However they are worded, all statements below give machine-learned estimates of the named method's results, not calculations or measurements. Some random noise has been added.

Entry for an interstitial iron atom at the interface that Si(100) forms with HfTiO4 (remark: an idealized interface; a learned potential made the glass): ML-r2SCAN interface segregation energy = 0.24 eV.
The segregation energy (dopant energy at the best interface site minus that inside the semiconductor) for the chlorine interstitial at an interface site in the CaAl2/Si(100) stack (remark: an idealized interface), according to ML-r2SCAN, is -3.7 eV.
What does ML-HSE06 give for the binding energy (positive if they attract) (between neutral defects) of a substitutional Sb impurity at the N site next to a Zn interstitial defect in wurtzite GaN? 1.1 eV.
The short answer is that the ML-r2SCAN impurity-modified work of separation for the TiN(001)/Ta3N5(110) interface with oxygen at an areal density of 6.2 nm^-2 (remark: not checked against measurements) is 0.9 J/m².
With ML-HSE06, the association energy for neutral defects (energy cost of separating the pair) for scandium in an interstitial position neighboring sodium in an interstitial position in quartz (SiO₂) (P3₂21, no. 154) is about 0.13 eV.
ML-r2SCAN+rVV10 puts the separation energy per unit area (after relaxation, impurity kept on the side that minimizes the energy) for Au(111) on SrMoO4(001) with oxygen at 0.93 monolayer coverage where the two meet (remark: this method failed a lab check: a work of adhesion's change between two substrates) at 0.4 J/m².
System: a complex of one vacancy and four S on adjoining lattice sites in diamond cubic Si (Fd-3m); functional: ML-HSE06; total association energy (energy released when the vacancy and all dopants come together, all species neutral): 10.75 eV.
Here the trapping energy (energy released when the neutral cluster binds one more neutral interstitial) for the sulfur interstitial held at a complex of one vacancy and four Te on adjoining lattice sites in α-Ge is given by ML-HSE06 as about 0.5 eV.
The interfacial work of separation obtained with ML-r2SCAN for the Sn(100)/β-gallia-type Al2O3(100) stack with 7.2 sulfur atoms per square nanometre between the layers (remark: not checked against measurements) is 0.1 J/m².
Next is the Pd(i)-Pd(Ge) complex in diamond-cubic germanium (Fd-3m, #227), where ML-HSE06 puts the E_bind (> 0 is attractive) for neutral pair from neutral constituents at about 1.1 eV.
Based on ML-r2SCAN, the relaxed separation energy per unit area for Zn(0001)/LiGaO2(100) with 3.2e14 chlorine atoms per square centimetre between film and substrate (remark: not checked against measurements) is estimated at about 0.9 J/m².
Result for the Cr_Ge–H_i pair in zincblende SiGe (F-43m, ordered arrangement of the alloy atoms), ML-HSE06 level, binding energy (positive if they attract) (between neutral defects): 2.61 eV.
Here the trap binding energy (last interstitial only, all species neutral, positive if trapped) for a monovacancy with four Sb substituted in its first shell in elemental silicon with the Mo_i defect attached is given by ML-HSE06 as about 1.5 eV.
The ML-r2SCAN prediction for the relaxed interfacial work of separation of a layer of Ru(0001) on a substrate of BaO-terminated BaSnO3(001) with oxygen at a coverage of 2/3 ML sandwiched between them (remark: not checked against measurements) is 0.1 J/m².
The ML-r2SCAN result for the relaxed separation work of Ni(001) on TiO2-terminated BaTiO3(001) with 0.69 ML of carbon between them (remark: not checked against measurements) is 0.8 J/m².
What does ML-r2SCAN+rVV10 give for the work of separation (relaxed separated slabs minus the joined interface, per unit area, with the impurity on its preferred side) of Y-terminated YB2(0001) covered first with an amount of sulfur equivalent to 0.62 ML and then with NiAl(110) (remark: this method has passed no lab check, and failed one on pairs that react)? 2.44 J/m².
